Learned estimates of DFT results for possibly hypothetical materials (not calculations)

With ML-HSE06 + SOC, we obtain for Si0.71875Ge0.28125/MgS0.6875Se0.3125 on Si0.5Ge0.5(001) (remark: this method failed a lab check) a barrier height for holes going from the first layer to the second layer of 2.04 eV.

Calculations on the interface of InAsP (P fraction 0.25) with InAlP (In fraction 0.75), coherently strained to (110)-oriented Ge with ML-HSE06 + SOC (remark: this method failed a lab check) yield a barrier height for holes going from the first layer to the second layer of 0.75 eV.

Calculations on the interface of Ge with AlAs0.3125P0.5625Sb0.125, coherently strained to (110)-oriented Ge with ML-HSE06 + SOC (remark: this method failed a lab check) yield a barrier height for holes going from the first layer to the second layer of 1.16 eV.

With ML-HSE06 + SOC, we obtain for AlAs0.6875P0.3125/ZnS0.5625Se0.4375 on In0.3125Al0.6875As(001) (remark: this method failed a lab check) a barrier height for holes going from the first layer to the second layer of 0.51 eV.

Calculations on the interface of InGaP (In fraction 0.3125) with InAlP (In fraction 0.125), coherently strained to (001)-oriented GaAs with ML-HSE06 + SOC (remark: this method failed a lab check) yield a barrier height for holes going from the first layer to the second layer of 0.43 eV.

Calculations on GaAs0.9375P0.0625/In0.0625Al0.875Ga0.0625As on InP(001) with ML-HSE06 + SOC (remark: this method failed a lab check) yield a barrier height for holes going from the first layer to the second layer of 0.51 eV.

With ML-HSE06 + SOC, we obtain for the interface of In0.1875Ga0.8125As0.4375Sb0.5625 with ZnTe, coherently strained to (001)-oriented Si (remark: this method failed a lab check) a barrier height for holes going from the first layer to the second layer of 0.48 eV.

With ML-HSE06 + SOC, we obtain for the interface of InSb with SiGe (Ge fraction 0.8125), coherently strained to (001)-oriented GaAs (remark: this method failed a lab check) a barrier height for holes going from the first layer to the second layer of 0.95 eV.

With ML-HSE06 + SOC, we obtain for In0.625Ga0.375Sb/AlAs0.25Sb0.75 on GaAs(001) (remark: this method failed a lab check) a barrier height for holes going from the first layer to the second layer of 0.88 eV.

With ML-HSE06 + SOC, we obtain for the interface of In0.125Al0.6875Ga0.1875N with AlGaN (Al fraction 0.375), coherently strained to (0001)-oriented Al0.25Ga0.75N (remark: this method failed a lab check) a barrier height for holes going from the first layer to the second layer of -0.06 eV.

Calculations on the interface of AlGaAs (Al fraction 0.5625) with In0.1875Al0.8125As0.4375Sb0.5625, coherently strained to (110)-oriented In0.25Al0.75As with ML-HSE06 + SOC (remark: this method failed a lab check) yield a barrier height for holes going from the first layer to the second layer of -0.61 eV.

With ML-HSE06 + SOC, we obtain for the interface of ZnCdSe (Zn fraction 0.125) with In0.125Al0.5Ga0.375As0.25Sb0.75, coherently strained to (001)-oriented InAs (remark: this method failed a lab check) a barrier height for holes going from the first layer to the second layer of -1.17 eV.

With ML-HSE06 + SOC, we obtain for the interface of InP with InGaSb (In fraction 0.3125), coherently strained to (001)-oriented GaSb (remark: this method failed a lab check) a barrier height for holes going from the first layer to the second layer of -0.93 eV.

Calculations on GaAs/Al0.75Ga0.25As0.5Sb0.5 on Cd0.875Mg0.125S(001) with ML-HSE06 + SOC (remark: this method failed a lab check) yield a barrier height for holes going from the first layer to the second layer of 0.02 eV.

Calculations on the interface of GaAsSb (Sb fraction 0.9375) with GaAsP (P fraction 0.8125), coherently strained to (110)-oriented GaAs with ML-HSE06 + SOC (remark: this method failed a lab check) yield a barrier height for holes going from the first layer to the second layer of 1.36 eV.

With ML-HSE06 + SOC, we obtain for the interface of InAlP (In fraction 0.6875) with InGaP (In fraction 0.6875), coherently strained to (001)-oriented Cd0.5625Mg0.4375Te (remark: this method failed a lab check) a barrier height for holes going from the first layer to the second layer of -0.15 eV.

Calculations on Zn0.8125Mg0.1875Se/GaP0.125Sb0.875 on AlAs0.55Sb0.45(001) with ML-HSE06 + SOC (remark: this method failed a lab check) yield a barrier height for holes going from the first layer to the second layer of -1.66 eV.

Calculations on the interface of InGaP (In fraction 0.5) with In0.4375Al0.4375Ga0.125As0.3125P0.6875, coherently strained to (001)-oriented GaP with ML-HSE06 + SOC (remark: this method failed a lab check) yield a barrier height for holes going from the first layer to the second layer of 0.01 eV.

Calculations on the interface of InGaP (In fraction 0.5) with Al0.75Ga0.25As0.9375Sb0.0625, coherently strained to (001)-oriented GaAs with ML-HSE06 + SOC (remark: this method failed a lab check) yield a barrier height for holes going from the first layer to the second layer of -0.22 eV.

Calculations on In0.75Al0.25As/In0.25Al0.75As0.1875Sb0.8125 on InAs(001) with ML-HSE06 + SOC (remark: this method failed a lab check) yield a barrier height for holes going from the first layer to the second layer of -0.34 eV.

With ML-HSE06 + SOC, we obtain for the interface of InGaAs (In fraction 0.875) with In0.8125Ga0.1875As0.1875P0.8125, coherently strained to (001)-oriented InAs (remark: this method failed a lab check) a barrier height for holes going from the first layer to the second layer of 0.13 eV.

Calculations on GaSb/In0.5625Al0.4375As0.75Sb0.25 on InAs(001) with ML-HSE06 + SOC (remark: this method failed a lab check) yield a barrier height for holes going from the first layer to the second layer of 0.56 eV.

With ML-HSE06 + SOC, we obtain for the interface of In0.25Ga0.75As0.75Sb0.25 with InAlP (In fraction 0.9375), coherently strained to (001)-oriented InP (remark: this method failed a lab check) a barrier height for holes going from the first layer to the second layer of 0.72 eV.

Calculations on the interface of ZnCdS (Zn fraction 0.3125) with Hg0.0625Mg0.9375S0.625Se0.375, coherently strained to (001)-oriented Hg0.3125Mg0.6875S with ML-HSE06 + SOC (remark: this method failed a lab check) yield a barrier height for holes going from the first layer to the second layer of 0.31 eV.